Estimates for ideal, clean interfaces

With estimated r²SCAN+rVV10, we obtain for Fm$\bar{3}$m Ag (110) grown on Fm$\bar{3}$m Co$_{2}$FeGa (111) an interface separation energy of 2.88 J/m2.
Calculations on C2/c LuNbO$_{4}$ (010) grown on Fm$\bar{3}$m Rb$_{2}$TeCl$_{6}$ (100) with estimated r²SCAN+rVV10 yield an interface separation energy of 0.3 J/m2.
Calculations on I4$_{1}$md TaP (001) grown on Pmmn Cu$_{3}$Sn (001) with estimated r²SCAN+rVV10 yield an interface separation energy of 3.39 J/m2.
Calculations on Pm$\bar{3}$m MgAu (110) grown on Imm2 Cu$_{2}$SnTe$_{3}$ (010) with estimated r²SCAN+rVV10 yield an interface separation energy of 0.85 J/m2.
With estimated r²SCAN+rVV10, we obtain for P4/nmm LaCuOS (001) grown on I4$_{1}$/amd BaCu$_{2}$O$_{2}$ (001) an interface separation energy of 1.91 J/m2.
Calculations on Fe (110)/HfSi (111) with estimated r²SCAN+rVV10 (remark: this method has passed no lab check, and failed one on pairs that react) yield a work of interfacial separation per unit area of 3.8 J/m2.
Calculations on La (001)/La-ended La$_{2}$SiO$_{5}$ (010) with estimated r²SCAN+rVV10 (remark: this method failed a lab check: a work of adhesion's change between two substrates) yield a work of interfacial separation per unit area of 1.31 J/m2.
With estimated r²SCAN+rVV10, we obtain for Fm$\bar{3}$m NaBr (110) grown on Pnma SrSnO$_{3}$ (001) an interface separation energy of 0.95 J/m2.